Rough figures, taken from calculations and perturbed at random.

Property: segregation energy normalised per defect; system: a Ru (11-22) grain boundary with C at interstitial site 1 and O at interstitial site 3; approximate r2SCAN (Ansatz, on a learned potential's structure, mesh ang: 32) value: -0.9 eV.
The approximate HSE functional places the pairing energy (neutral pair from neutral constituents, > 0 is attractive) for Ca on Hf's site next to Si on Hf's site in monoclinic HfO2 (P21/c) (remark: the host may rearrange around Ca_Hf–Si_Hf(0); the host may rearrange around Ca_Hf(0)) at about 1.27 eV.
Note that the approximate r²SCAN energy of vacancy formation for diffusion of rhodium-site platinum via rhodium vacancies in elemental rhodium is about 2.11 eV.
Approximate dielectric-dependent hybrid + spin-orbit coupling VBO (first layer − the second layer) for KNbO3/Ba0.5Pb0.5SnO3 on PrScO3(001): 0.1 eV.
Density functional theory with approximate r²SCAN puts the activation energy of diffusion for Mo migration by the vacancy mechanism in Nb (Im-3m, bcc, on Nb's site, paired with a vacancy of Nb) at 4.2 eV.
Turning to substitutional Bi on the Ge site at the GaAs/Ge(110) interface (areal density 1.46 × 10¹⁴ cm⁻²), the approximate r²SCAN segregation energy relative to bulk germanium amounts to about -0.01 eV.
The approximate HSE pairing energy (neutral pair from neutral constituents, > 0 is attractive) for an O_C-Al_Si pair in 4H-carborundum is about 3.3 eV.
The approximate r2SCAN+rVV10 with HSE06 band edges value of the CBO (film − the substrate) for hexagonal BaAgSb(10-10) on top of trigonal BiPO4(10-10) is about -1.4 eV.
The value we adopt for the approximate r2SCAN+rVV10 with HSE06 band edges CBO (film − the substrate) of tetragonal SrO2(001) on top of cubic BN(110) is 0.50 eV.
In the case of nitrogen interstitial migration in magnesium monoxide (q=-1), the migration barrier for 3D diffusion from approximate r²SCAN is about 1.9 eV.
Property: pairing energy (neutral pair from neutral constituents, > 0 is attractive); system: a Sc_Zr-Mg_Zr pair in monoclinic zirconium(IV) oxide (remark: the host may rearrange around Mg_Zr–Sc_Zr(0)); approximate HSE value: 0.9 eV.
When a Ta_Hf-Ba_Hf pair in monoclinic hafnium(IV) oxide (P21/c) is treated with approximate PBE0, the pairing energy ((Ba_Hf-Ta_Hf)^3- from Ba_Hf^2- + Ta_Hf^-, > 0 is attractive) is about 0.13 eV.
